Estimates from a network trained on simulations (not first-principles results):

Calculations on rhombohedral RhBa2Ge (R3m, no. 160) with ML-r2SCAN+rVV10 (remark: probably metallic, and in good metals electrons carry most of the heat) yield a minimum lattice thermal conductivity of 0.218 W/(m K). Calculations on hexagonal Y2Po3O9 (P63/m, no. 176) with ML-r²SCAN yield a minimum lattice thermal conductivity of 0.612 W/(m K). Calculations on orthorhombic Pt3Pd2Cr (Cmmm, no. 65) with ML-r²SCAN (remark: probably metallic, and in good metals electrons carry most of the heat) yield a minimum lattice thermal conductivity of 0.824 W/(m K). With ML-r²SCAN, we obtain for tetragonal PtNiZr2Sb2 (I-42d, no. 122) a minimum lattice thermal conductivity of 0.763 W/(m K).